# Approximate values from a learned model for known or invented materials (not first-principles results)

## ZnBe2Se3 (Cc), Li on Zn's site
ML-r²SCAN with HSE06 band edges results
remark: further charges may be stable
trap level E<sub>t</sub> − E<sub>v</sub> (0/-): 0.21 eV

## ordered Mg<sub>2.5</sub>Cd<sub>0.5</sub>GaP<sub>3</sub> (R3m), gallium antisite on the phosphorus site
ML-HSE06 results
remark: further charges may be stable
trap level E<sub>t</sub> − E<sub>v</sub> (0/-): 0.70 eV

## AuCN<sub>2</sub> (I-42d), nitrogen antisite on the gold site
ML-DD-RSH-CAM results
remark: further charges may be stable
trap level E<sub>t</sub> − E<sub>v</sub> (0/-): 1.95 eV

## Rb<sub>2</sub>LiAlSb<sub>2</sub> (Ibam), magnesium replacing lithium
ML-HSE06 results
remark: further charges may be stable
trap level E<sub>t</sub> − E<sub>v</sub> (0/-): 1.69 eV

## C22H10O4 (P-1), N on O's site
ML-HSE06 results
remark: further charges may be stable
trap level E<sub>t</sub> − E<sub>v</sub> (0/-): 2.03 eV

## SrSnS<sub>3</sub> (Pnma), tin antisite on the sulfur site
ML-r²SCAN+rVV10 with HSE06 band edges results
remark: further charges may be stable
trap level E<sub>t</sub> − E<sub>v</sub> (0/-): 1.36 eV

## SrSiO<sub>3</sub> (strontium metasilicate) (P2<sub>1</sub>2<sub>1</sub>2<sub>1</sub>), interstitial oxygen
ML-r²SCAN with HSE06 band edges results
remark: further charges may be stable
trap level E<sub>t</sub> − E<sub>v</sub> (0/-): 3.01 eV

## MgZn<sub>2</sub>Be<sub>2</sub>Te<sub>5</sub> (P3m1), interstitial tellurium
ML-HSE06 results
remark: further charges may be stable
trap level E<sub>t</sub> − E<sub>v</sub> (0/-): 1.55 eV

## HfS<sub>2</sub> (hafnium(IV) sulfide) (R-3m), niobium replacing hafnium
ML-r²SCAN+rVV10 with HSE06 band edges results
remark: further charges may be stable
trap level E<sub>t</sub> − E<sub>v</sub> (0/-): 1.52 eV

## Ca<sub>2</sub>In<sub>2</sub>O<sub>5</sub> (C2/m), germanium replacing oxygen
ML-r²SCAN with HSE06 band edges results
remark: further charges may be stable
trap level E<sub>t</sub> − E<sub>v</sub> (0/-): 2.66 eV

## NaScTiSn<sub>2</sub>Se<sub>8</sub> (P-1), selenium vacancy
ML-HSE06 results
remark: further charges may be stable
trap level E<sub>t</sub> − E<sub>v</sub> (0/-): 1.02 eV

## Y<sub>4</sub>Al<sub>2</sub>O<sub>9</sub> (yttrium aluminium monoclinic) (P2<sub>1</sub>/c), magnesium replacing aluminum
ML-HSE06 results
remark: further charges may be stable
trap level E<sub>t</sub> − E<sub>v</sub> (0/-): 1.00 eV

## NaGaTeSe (Cc), selenium vacancy
ML-r²SCAN+rVV10 with HSE06 band edges results
remark: further charges may be stable
trap level E<sub>t</sub> − E<sub>v</sub> (0/-): 1.88 eV

## Ba<sub>4</sub>AlNbO<sub>8</sub> (P2<sub>1</sub>/c), antimony replacing oxygen
ML-r²SCAN with HSE06 band edges results
remark: further charges may be stable
trap level E<sub>t</sub> − E<sub>v</sub> (0/-): 2.79 eV

## AgAsTeO<sub>6</sub> (P-31c), antimony replacing tellurium
ML-r²SCAN with HSE06 band edges results
remark: further charges may be stable
trap level E<sub>t</sub> − E<sub>v</sub> (0/-): 0.63 eV

## CsHoMgTe<sub>3</sub> (Cmcm), cesium vacancy
ML-r²SCAN+rVV10 with HSE06 band edges results
remark: further charges may be stable; 4f levels left out
trap level E<sub>t</sub> − E<sub>v</sub> (0/-): 0.13 eV

## Cs<sub>18</sub>Sn<sub>3</sub>Hg<sub>7</sub>Pb<sub>7</sub>Au (Pm), lead vacancy
ML-r²SCAN with HSE06 band edges results
remark: further charges may be stable
trap level E<sub>t</sub> − E<sub>v</sub> (0/-): 0.68 eV

## CaSi(BO3)2 (R-3), B vacancy
ML-HSE06 results
remark: further charges may be stable
trap level E<sub>t</sub> − E<sub>v</sub> (0/-): 3.06 eV

## SiSeS (Cmmm), phosphorus replacing sulfur
ML-HSE06 results
remark: further charges may be stable
trap level E<sub>t</sub> − E<sub>v</sub> (0/-): 1.68 eV

## Ba<sub>5</sub>Sb<sub>4</sub> (Cmce), hydrogen at an interstitial site
ML-r²SCAN+rVV10 with HSE06 band edges results
remark: further charges may be stable
trap level E<sub>t</sub> − E<sub>v</sub> (0/-): 0.30 eV

## ZnSe (Pnma), Zn vacancy
ML-r²SCAN+rVV10 with HSE06 band edges results
remark: further charges may be stable
trap level E<sub>t</sub> − E<sub>v</sub> (0/-): 0.53 eV

## CsAuTe<sub>2</sub>Se (C2/c), selenium vacancy
ML-r²SCAN+rVV10 with HSE06 band edges results
remark: further charges may be stable
trap level E<sub>t</sub> − E<sub>v</sub> (0/-): 0.90 eV

## SnSeS (P21/c), Sn vacancy
ML-r²SCAN+rVV10 with HSE06 band edges results
remark: further charges may be stable
trap level E<sub>t</sub> − E<sub>v</sub> (0/-): 1.61 eV

## GeAsSe (C2/m), phosphorus replacing selenium
ML-HSE06 results
remark: further charges may be stable
trap level E<sub>t</sub> − E<sub>v</sub> (0/-): 0.71 eV

## C<sub>8</sub>H<sub>7</sub>Cl<sub>2</sub>N<sub>3</sub>S (P-1), nitrogen vacancy
ML-r²SCAN+rVV10 with HSE06 band edges results
remark: further charges may be stable
trap level E<sub>t</sub> − E<sub>v</sub> (0/-): 2.66 eV

## B<sub>6</sub>O (hexaboron monoxide) (R-3m), bromine replacing oxygen
ML-r²SCAN with HSE06 band edges results
remark: further charges may be stable
trap level E<sub>t</sub> − E<sub>v</sub> (0/-): 2.98 eV

## Cu<sub>2</sub>HgSiSe<sub>2</sub>S<sub>2</sub> (Fmm2), lithium replacing mercury
ML-r²SCAN with HSE06 band edges results
remark: further charges may be stable
trap level E<sub>t</sub> − E<sub>v</sub> (0/-): 0.04 eV

## SrAgSbTe<sub>3</sub> (P2<sub>1</sub>/m), strontium antisite on the antimony site
ML-HSE06 results
remark: further charges may be stable
trap level E<sub>t</sub> − E<sub>v</sub> (0/-): 0.00 eV

## BeSnAs<sub>2</sub> (I-42d), phosphorus replacing tin
ML-HSE06 results
remark: further charges may be stable
trap level E<sub>t</sub> − E<sub>v</sub> (0/-): 1.18 eV

## Cu<sub>2</sub>MgSiSeS<sub>3</sub> (Cm), nickel replacing silicon
ML-r²SCAN with HSE06 band edges results
remark: further charges may be stable
trap level E<sub>t</sub> − E<sub>v</sub> (0/-): 0.91 eV

## ordered Sr<sub>0.5</sub>Ca<sub>0.5</sub>SiO<sub>3</sub> (P2<sub>1</sub>/m), oxygen vacancy
ML-r²SCAN with HSE06 band edges results
remark: further charges may be stable
trap level E<sub>t</sub> − E<sub>v</sub> (0/-): 6.38 eV

## Ba<sub>3</sub>Sb<sub>2</sub>O (Pbam), chlorine replacing oxygen
ML-r²SCAN+rVV10 with HSE06 band edges results
remark: further charges may be stable
trap level E<sub>t</sub> − E<sub>v</sub> (0/-): 0.91 eV